Neural-network predictions for possibly hypothetical materials.

Q: What does ML-r²SCAN give for Fe₂Ag₃ (Cmcm)?
A: The volume-normalized absorption cross section of a small nanosphere in water (400–700 nm) is 21.0 μm²/μm³.

Task: estimate the ML-r²SCAN result for Zr6ZnSb2 (P-62m).
Answer: volume-normalized absorption cross section of a small nanosphere in water (400–700 nm) 15.5 μm²/μm³

Q: What does ML-r²SCAN give for GaNiMg₁₄ (Amm2)?
A: The volume-normalized absorption cross section of a small nanosphere in water (400–700 nm) is 6.42 μm²/μm³.

Task: estimate the ML-r²SCAN result for Ba₄TiSi₂₁Ni₂Ir₃ (Pm3̄n).
Answer: volume-normalized absorption cross section of a small nanosphere in water (400–700 nm) 11.6 μm²/μm³

Q: What does ML-r²SCAN give for Y10GaCu8Ag (P3m1)?
A: The volume-normalized absorption cross section of a small nanosphere in water (400–700 nm) is 25.8 μm²/μm³.

Task: estimate the ML-r²SCAN result for Ag₄Ba₃Si₄ (Immm).
Answer: volume-normalized absorption cross section of a small nanosphere in water (400–700 nm) 22.4 μm²/μm³

Q: What does ML-r²SCAN give for Al16Zn6FeNi10 (P-1)?
A: The volume-normalized absorption cross section of a small nanosphere in water (400–700 nm) is 13.3 μm²/μm³.

Q: What does ML-r²SCAN give for Dy3Mg3Al2Fe2Ni24 (R-3m)?
A: The volume-normalized absorption cross section of a small nanosphere in water (400–700 nm) is 15.9 μm²/μm³.